(100) MgAlPd3Pt3 surface (space group Amm2); an ML model of the study of adsorption in HSE06+D4 (starting from r2SCAN's structures); adsorption energy of nitrogen from HSE06 with the D4 dispersion correction 0.64 eV
ZnCd2Sb6S12 (space group P3), 300 K; ML-DFT-r2SCAN; phonon thermal conductivity of the isotopically pure crystal 0.82 W/m-K
cubic SrHg(100)/cubic CdF2(111) stack, fit 3; ML-r2SCAN+rVV10 with HSE06 band edges (remark: this method failed a lab check); barrier height Φ_Bn -0.05 eV
Gd2Pd2O7 pyrochlore; ML-DFT-r2SCAN; isotropic average of the lattice thermal conductivity tensor at room temperature without isotopic disorder (phonon Boltzmann equation, r2SCAN meta-GGA) 12.4 W/m-K
InSbTeAu (space group R-3m); ML-r2SCAN, quasi-harmonic to first order; mean linear thermal expansion coefficient at room temperature from r2SCAN 10.5 ×10⁻⁶ K⁻¹
PbCu2F8 (space group C2); ML-DFT-r2SCAN; static k value 7.9
SrZrO3/PbTi0.25Zr0.75O3 interface, coherently strained to (001)-oriented SrTiO3; an ML model of a dielectric-dependent hybrid + SOC (remark: this method failed a lab check); conduction band offset E_c(PbZr0.75Ti0.25O3) − E_c(SrZrO3) -1.43 eV
film of crystalline Pt3MoC4 on amorphous ZrO2; ML-DFT-r2SCAN (remark: a learned potential made the glass); work of separation W_sep without relaxation 1.97 J/m²
Ba2GeO3 (space group P213), Ba vacancy; ML-DFT-HSE06 (remark: further charges may be stable); trap level E_t − E_v (-/0) 0.51 eV
BY7O12 (space group I2_12_12_1); ML-DFT-HSE06; high-frequency relative permittivity 3.49
(001) K2Rb(CO3)(HCO3)·2H2O surface (space group Pnma), from the bulk band edges; ML-DFT-HSE06; E_vac − E_VBM 6.33 eV
Ge8Ga2Se (space group Pmma); ML-DFT-r2SCAN; ħω_p 1.19 eV